* Mg2GeS4 [I-42m]: ML-r2SCAN+rVV10 shifted to the HSE06 gap predicted energy difference ΔE (absorption onset minus band gap) 0.27 eV
* NiTi(LaO3)2 [R-3]: ML-r2SCAN+U shifted to the HSE06 gap predicted energy difference ΔE (absorption onset minus band gap) 0.13 eV
* Zn2TiWO6 [I4/mmm]: ML-r2SCAN+U shifted to the HSE06 gap predicted energy difference ΔE (absorption onset minus band gap) 0.82 eV
* Ge6H9N3O5S [Cc]: ML-r2SCAN+rVV10 shifted to the HSE06 gap predicted energy difference ΔE (absorption onset minus band gap) 0.16 eV
* SmGe(SO3)2Cl [P-1]: ML-r2SCAN+U shifted to the HSE06 gap (remark: 4f levels left out) predicted energy difference ΔE (absorption onset minus band gap) 0.14 eV
* NdScAg2Se4 [Cmm2]: ML-r2SCAN shifted to the HSE06 gap (remark: 4f levels left out) predicted energy difference ΔE (absorption onset minus band gap) 0.61 eV
* LiH4Cl5 [I41/a]: ML-r2SCAN shifted to the HSE06 gap predicted energy difference ΔE (absorption onset minus band gap) 0.11 eV
* Ca2MgAs2 [Cmc21]: ML-r2SCAN+rVV10 shifted to the HSE06 gap predicted energy difference ΔE (absorption onset minus band gap) 0.41 eV
* C8F8CuN2O6 [P21/c]: ML-r2SCAN+rVV10 shifted to the HSE06 gap predicted energy difference ΔE (absorption onset minus band gap) 0.26 eV
* YVO4 [Cmcm]: ML-r2SCAN shifted to the HSE06 gap predicted energy difference ΔE (absorption onset minus band gap) 0.24 eV
* Ca2EuF7 [P21/c]: ML-r2SCAN+rVV10 shifted to the HSE06 gap predicted energy difference ΔE (absorption onset minus band gap) 0.03 eV
* Ba2MgN2 [P-42m]: ML-r2SCAN shifted to the HSE06 gap predicted energy difference ΔE (absorption onset minus band gap) 0.31 eV
* LaAsS4 [P21/m]: ML-r2SCAN+rVV10 shifted to the HSE06 gap predicted energy difference ΔE (absorption onset minus band gap) 0.41 eV
* Pb2MoF8 [P-1]: ML-r2SCAN+U+rVV10 shifted to the HSE06 gap predicted energy difference ΔE (absorption onset minus band gap) 1.49 eV
* C8H5NO [P21]: ML-r2SCAN shifted to the HSE06 gap predicted energy difference ΔE (absorption onset minus band gap) 0.07 eV
* C7H8Ba2 [I-4]: ML-r2SCAN+rVV10 shifted to the HSE06 gap predicted energy difference ΔE (absorption onset minus band gap) 0.13 eV
* Ag2PbCaCl6 [R3]: ML-r2SCAN+rVV10 shifted to the HSE06 gap predicted energy difference ΔE (absorption onset minus band gap) 0.18 eV
* ZnTiSn(PO4)3 [R3c]: ML-r2SCAN+U shifted to the HSE06 gap predicted energy difference ΔE (absorption onset minus band gap) 1.07 eV
* CsLiNaCl3 [Cmcm]: ML-r2SCAN+rVV10 shifted to the HSE06 gap predicted energy difference ΔE (absorption onset minus band gap) 0.11 eV
* Fe3GeO5 [P21]: ML-r2SCAN shifted to the HSE06 gap predicted energy difference ΔE (absorption onset minus band gap) 0.79 eV
* Ta6Si3GeSe2O27 [R3]: ML-r2SCAN+rVV10 shifted to the HSE06 gap predicted energy difference ΔE (absorption onset minus band gap) 0.13 eV
* K2Si4SnGe3 [P2/m]: ML-r2SCAN shifted to the HSE06 gap predicted energy difference ΔE (absorption onset minus band gap) 0.56 eV
* ZnCr2(SO3)4 [P-1]: ML-r2SCAN+U shifted to the HSE06 gap predicted energy difference ΔE (absorption onset minus band gap) 0.15 eV
* Th4Mg3S6F10 [P-1]: ML-r2SCAN shifted to the HSE06 gap predicted energy difference ΔE (absorption onset minus band gap) 0.27 eV
* Sn2PoS4 [P21/c]: ML-r2SCAN+rVV10 shifted to the HSE06 gap predicted energy difference ΔE (absorption onset minus band gap) 0.22 eV
* SmPS4 [P21/c]: ML-r2SCAN+rVV10 shifted to the HSE06 gap (remark: 4f levels left out) predicted energy difference ΔE (absorption onset minus band gap) 0.29 eV
* Ba12Sr12Hf5HgO36 [P-4n2]: ML-r2SCAN shifted to the HSE06 gap predicted energy difference ΔE (absorption onset minus band gap) 0.28 eV
* Ta2Pd2GaAs [I-42d]: ML-r2SCAN shifted to the HSE06 gap predicted energy difference ΔE (absorption onset minus band gap) 0.34 eV
* CaZrTe3 [P21/m]: ML-r2SCAN shifted to the HSE06 gap predicted energy difference ΔE (absorption onset minus band gap) 0.30 eV
* Rb3YBi2Se6 [C2/m]: ML-r2SCAN shifted to the HSE06 gap + spin-orbit coupling predicted energy difference ΔE (absorption onset minus band gap) 0.22 eV
* SrNiV2O7 [Pnma]: ML-r2SCAN shifted to the HSE06 gap predicted energy difference ΔE (absorption onset minus band gap) 0.07 eV
* HfGeSe3 [Pnn2]: ML-r2SCAN+rVV10 shifted to the HSE06 gap predicted energy difference ΔE (absorption onset minus band gap) 0.29 eV